Surrogate-model predictions for known or invented materials (not first-principles results).

We ran ML-r²SCAN+rVV10 on a TaN (100) contact to 1L ZrS$_{3}$ and found that its unrelaxed W$_{sep}$ is 3.9 J/m2.
We ran ML-r²SCAN+rVV10 on a ZrTe$_{2}$ contact to 1L phosphorene and found that its unrelaxed W$_{sep}$ is 0.3 J/m2.
We ran ML-r²SCAN+rVV10 on a NiAl (110) contact to 1L PbI$_{2}$ and found that its unrelaxed W$_{sep}$ is 0.2 J/m2.
We ran ML-r²SCAN+rVV10 on monolayer SnS on NbC(100) and found that its unrelaxed W$_{sep}$ is 0.8 J/m2.
When an Au (100) contact to 1L PbI$_{2}$ is calculated with ML-r²SCAN+rVV10, the unrelaxed W$_{sep}$ is 0.4 J/m2.
When a MoSi$_{2}$ (110) contact to 1L SnS$_{2}$ is calculated with ML-r²SCAN+rVV10, the unrelaxed W$_{sep}$ is 2.6 J/m2.
When a TiS$_{2}$ contact to 1L GaTe is calculated with ML-r²SCAN+rVV10, the unrelaxed W$_{sep}$ is 0.2 J/m2.
When monolayer MoSi2N4 on As(01-12) is calculated with ML-r²SCAN+rVV10, the unrelaxed W$_{sep}$ is 0.3 J/m2.